Estimates, from a fitted model

# ML-estimated lattice constant c [angstroms]
Cs₆BaS₄ (No. 186) 9.74
LaAlPt₃ (No. 129) 7.50
Cu1.746Ag0.054S (R-3m) 13.32
melilite-type Nd₂Be₂GeO₇ 4.817
Sr₃Al₂Ge₃O₁₂ (No. 148) 9.46
BaIr2Si2 (I4/mmm) 11.58
Rb₀.₈₃Cs₁.₁₇PdC₂ (No. 164) 5.60
Ti₂Cu₆SnS₈ (No. 115) 8.17
Bi₂MgS₄ (No. 164) 13.51
EuAg₀.₉₅Te₀.₅Se₀.₅F (No. 129) 10.31
Sr₄NaSi₃O₁₀I (No. 173) 8.15
Cs3NaRu2O8 (P-3m1) 10.26
TbCoAl (No. 194) 5.21
SmCoPt (No. 189) 5.07
TmSi2Ni2C (I4/mmm) 10.70
Al₄Fe (No. 139) 8.15